Learned estimates of DFT results for known or invented materials.

When interstitial C in GaTaO4 in P2/c is calculated with an ML model of the study of a defect (r2SCAN, against HSE06's band edges) (remark: further charges may be stable), the mid-gap defect formation energy in the most favourable chemical-potential limit is 3.52 eV.

We ran an ML model of the study of a defect (r2SCAN, against HSE06's band edges, with one trapped carrier's self-interaction removed) on lithium substituting for zinc in As4MgSi2Zn in I-4 (remark: further charges may be stable) and found that its mid-gap defect formation energy in the most favourable chemical-potential limit is 0.18 eV.

When antisite chromium on the tellurium sublattice in Cr7O18Te2Tl in R-3 (in the growth that favours it most) is calculated with ML-r2SCAN with HSE06 band edges (remark: further charges may be stable), the midgap formation energy is 1.97 eV.

We ran an ML model of the study of a defect (r2SCAN+rVV10, against HSE06's band edges, with one trapped carrier's self-interaction removed) on K on Ba's site in Ba4GeSiS8 in Pmc21 (remark: further charges may be stable) and found that its mid-gap defect formation energy in the most favourable chemical-potential limit is -0.40 eV.

We ran ML-r2SCAN with HSE06 band edges on antisite indium on the gallium sublattice in Ga3InP4 in P-43m (in the growth that favours it most) (remark: further charges may be stable) and found that its midgap formation energy is 0.02 eV.

We ran an ML model of the study of a defect (r2SCAN+rVV10, against HSE06's band edges) on chlorine in an interstitial position in Ag2Mg5Sb4 in P-42m (remark: further charges may be stable) and found that its mid-gap defect formation energy in the most favourable chemical-potential limit is 1.87 eV.

When aluminum substituting for tin in As4SiSnZn2 in I-4 (in the growth that favours it most) is calculated with ML-r2SCAN with HSE06 band edges (remark: further charges may be stable), the midgap formation energy is -0.21 eV.

When interstitial bismuth in BiO3Sc in R3c is calculated with an ML model of the study of a defect (r2SCAN, against HSE06's band edges) (remark: further charges may be stable), the mid-gap defect formation energy in the most favourable chemical-potential limit is 4.74 eV.

We ran ML-r2SCAN+rVV10 with HSE06 band edges on a mercury vacancy in HgS5Zn4 in R3m (in the growth that favours it most) (remark: further charges may be stable) and found that its midgap formation energy is 0.93 eV.

When a hydrogen vacancy in Au3HP4Si4 in R3m (in the growth that favours it most) is calculated with ML-r2SCAN with HSE06 band edges (remark: further charges may be stable), the midgap formation energy is 0.92 eV.

We ran ML-r2SCAN+rVV10 with HSE06 band edges on interstitial magnesium in BaGeMgS4 in Fdd2 (in the growth that favours it most) (remark: further charges may be stable) and found that its midgap formation energy is 1.63 eV.

We ran ML-r2SCAN+rVV10 with HSE06 band edges on iron substituting for tin in FO3SbSn in P2_1/c (in the growth that favours it most) (remark: further charges may be stable) and found that its midgap formation energy is 1.03 eV.

We ran ML-r2SCAN with HSE06 band edges on vanadium substituting for gallium in As3Ga4P in P-43m (in the growth that favours it most) (remark: further charges may be stable) and found that its midgap formation energy is 1.51 eV.

We ran an ML model of the study of a defect (r2SCAN, against HSE06's band edges) on Ta on Zr's site in Zr3N4 in Pnma (remark: further charges may be stable) and found that its mid-gap defect formation energy in the most favourable chemical-potential limit is -0.30 eV.

We ran an ML model of the study of a defect (r2SCAN+rVV10, against HSE06's band edges, with one trapped carrier's self-interaction removed) on Co on Pb's site in Cs2PbO2 in P-1 (remark: further charges may be stable) and found that its mid-gap defect formation energy in the most favourable chemical-potential limit is 0.94 eV.

We ran ML-r2SCAN with HSE06 band edges on phosphorus substituting for silicon in Bi2O5Si in Cmc2_1 (in the growth that favours it most) (remark: further charges may be stable) and found that its midgap formation energy is -0.15 eV.

We ran ML-r2SCAN with HSE06 band edges on antisite thallium on the aluminum sublattice in AlCl6Tl in R-3 (in the growth that favours it most) (remark: further charges may be stable) and found that its midgap formation energy is 0.15 eV.

When zinc in an interstitial position in S4Se9Si5V3 in P-31m (in the growth that favours it most) is calculated with ML-r2SCAN+rVV10 with HSE06 band edges (remark: further charges may be stable), the midgap formation energy is 1.76 eV.

When gold substituting for magnesium in F6Hg2Mg2O in Fd-3m is calculated with an ML model of the study of a defect (r2SCAN, against HSE06's band edges, with one trapped carrier's self-interaction removed) (remark: further charges may be stable), the mid-gap defect formation energy in the most favourable chemical-potential limit is 1.71 eV.

When nitrogen substituting for oxygen in KNa2O4Sb in I-42m is calculated with an ML model of the study of a defect (r2SCAN, against HSE06's band edges) (remark: further charges may be stable), the mid-gap defect formation energy in the most favourable chemical-potential limit is 3.22 eV.

We ran an ML model of the study of a defect (r2SCAN, against HSE06's band edges) on sodium in an interstitial position in Cu2HgS2SiTe2 in C2 (remark: further charges may be stable) and found that its mid-gap defect formation energy in the most favourable chemical-potential limit is 1.43 eV.

We ran ML-r2SCAN with HSE06 band edges on P vacancy in CsRbSn2P2 in P3m1 (in the growth that favours it most) (remark: further charges may be stable) and found that its midgap formation energy is 1.33 eV.

When ruthenium in an interstitial position in As4S4 in P2_1/c is calculated with an ML model of the study of a defect (r2SCAN+rVV10, against HSE06's band edges) (remark: further charges may be stable), the mid-gap defect formation energy in the most favourable chemical-potential limit is 2.84 eV.

We ran ML-r2SCAN with HSE06 band edges on aluminum substituting for cobalt in CoGeO3 in R3c (in the growth that favours it most) (remark: further charges may be stable) and found that its midgap formation energy is 0.47 eV.

When hydrogen in an interstitial position in P2S6Zn in C2/c (in the growth that favours it most) is calculated with ML-r2SCAN with HSE06 band edges (remark: further charges may be stable), the midgap formation energy is 1.34 eV.

When arsenic substituting for silicon in Ag2Se3Si in P2_1/c (in the growth that favours it most) is calculated with ML-r2SCAN with HSE06 band edges (remark: further charges may be stable), the midgap formation energy is 0.78 eV.

We ran ML-r2SCAN with HSE06 band edges on potassium substituting for barium in AsBaF7 in P-1 (in the growth that favours it most) (remark: further charges may be stable) and found that its midgap formation energy is -0.14 eV.

When promethium substituting for strontium in Cu2O14Sr9Zn4 in C2/m (in the growth that favours it most) is calculated with ML-r2SCAN with HSE06 band edges (remark: further charges may be stable), the midgap formation energy is 0.29 eV.

When a magnesium vacancy in Mg4SeTe3 in P-43m (in the growth that favours it most) is calculated with ML-r2SCAN+rVV10 with HSE06 band edges (remark: further charges may be stable), the midgap formation energy is 1.71 eV.

When lithium in an interstitial position in tri-alpha-PbO2-type O6Ta2Zn (in the growth that favours it most) is calculated with ML-r2SCAN with HSE06 band edges (remark: further charges may be stable), the midgap formation energy is -0.61 eV.

We ran ML-r2SCAN+rVV10 with HSE06 band edges on Te on As's site in Ba2ZnAs2 in Ibam (in the growth that favours it most) (remark: further charges may be stable) and found that its midgap formation energy is 0.85 eV.

When a strontium vacancy in AgSbSr in P6_3/mmc (in the growth that favours it most) is calculated with ML-r2SCAN+rVV10 with HSE06 band edges (remark: further charges may be stable), the midgap formation energy is 0.11 eV.